Estimates for ideal, clean interfaces

1. Aem2 Ta3S2(010) on Fm-3m NaCl(100): estimated r²SCAN+rVV10 (remark: this method failed a lab check: work of separation) work of separation 0.2 J/m²
2. Pm-3n Nb3Ge(110) on R-3m PdCoO2(01-12): estimated r²SCAN+rVV10 work of separation 3.4 J/m²
3. Fm-3m Ir(111) on Fm-3m LaS(100): estimated r²SCAN+rVV10 work of separation 2.8 J/m²
4. BaO(110) (rock salt structure)–Al3Sc(111) interface: estimated r²SCAN+rVV10 (remark: this method failed a lab check: a work of adhesion's change between two substrates) work of separation 1.3 J/m²
5. I41/amd Sn(101) on P42/mnm MgF2(100): estimated r²SCAN+rVV10 (remark: this method failed a lab check: work of separation) work of separation 0.3 J/m²
6. P6222 NbGe2(10-10) on P4/mmm TiAl(101): estimated r²SCAN+rVV10 work of separation 3.3 J/m²
7. C15 ScNi2(100) on top of tetragonal Nb5Si3(100): estimated r²SCAN+rVV10 work of separation 4.1 J/m²
8. tetragonal V3B2(201) on top of tetragonal AlGaAs2(001) [zincblende (100)]: estimated r²SCAN+rVV10 (remark: this method failed a lab check: work of separation) work of separation 2.2 J/m²
9. β-W(100) on top of CsCl-type TlCl(110): estimated r²SCAN+rVV10 (remark: this method failed a lab check: work of separation) work of separation 1.3 J/m²
10. cubic Li3Sb(100) on top of rhombohedral AlF3(10-11): estimated r²SCAN+rVV10 work of separation 1 J/m²
11. Ti-terminated Ti2AlC(0001) (211 MAX structure)–Ni(001) interface: estimated r²SCAN+rVV10 (remark: this method has passed no lab check, and failed one on pairs that react) work of separation 5.3 J/m²
12. orthorhombic CaCl2(010) on top of tetragonal Zr3GeO8(001): estimated r²SCAN+rVV10 work of separation 0.6 J/m²